Machine-learning estimates for materials that may not exist (not calculations).

Task: estimate the ML-HSE06 with spin–orbit coupling result for In0.625Al0.25Ga0.125As/In0.375Al0.3125Ga0.3125As on InP(001) (remark: this method failed a lab check).
Answer: hole barrier from the first layer into the second 0.0 eV

Task: estimate the ML-HSE06 with spin–orbit coupling result for the InGaAs (In fraction 0.875)–MgSSe (Se fraction 0.125) heterointerface, pseudomorphic on InP(001) (remark: this method failed a lab check).
Answer: hole barrier from the first layer into the second 2.2 eV

Q: What does ML-HSE06 with spin–orbit coupling give for Si0.1875Ge0.8125/Si0.34375Ge0.65625 on Si0.5Ge0.5(001) (remark: this method failed a lab check)?
A: The hole barrier from the first layer into the second is 0.2 eV.

Task: estimate the ML-HSE06 with spin–orbit coupling result for the InAlAs (In fraction 0.1875)–Al0.8125Ga0.1875As0.375Sb0.625 heterointerface, pseudomorphic on GaP(001) (remark: this method failed a lab check).
Answer: hole barrier from the first layer into the second -0.9 eV

Q: What does ML-HSE06 with spin–orbit coupling give for the In0.375Ga0.625As0.25P0.75–In0.125Al0.3125Ga0.5625As0.6875P0.3125 heterointerface, pseudomorphic on AlP0.625Sb0.375(001) (remark: this method failed a lab check)?
A: The hole barrier from the first layer into the second is 0.0 eV.

Task: estimate the ML-HSE06 with spin–orbit coupling result for the AlAs0.1875P0.1875Sb0.625–InGaAs (In fraction 0.75) heterointerface, pseudomorphic on InP(110) (remark: this method failed a lab check).
Answer: hole barrier from the first layer into the second 0.0 eV

Q: What does ML-HSE06 with spin–orbit coupling give for the InGaAs (In fraction 0.625)–In0.375Al0.375Ga0.25As heterointerface, pseudomorphic on InP(001) (remark: this method failed a lab check)?
A: The hole barrier from the first layer into the second is 0.2 eV.

Task: estimate the ML-HSE06 with spin–orbit coupling result for the InGaSb (In fraction 0.3125)–Al0.875Ga0.125P0.0625Sb0.9375 heterointerface, pseudomorphic on In0.375Al0.625Sb(110) (remark: this method failed a lab check).
Answer: hole barrier from the first layer into the second 0.4 eV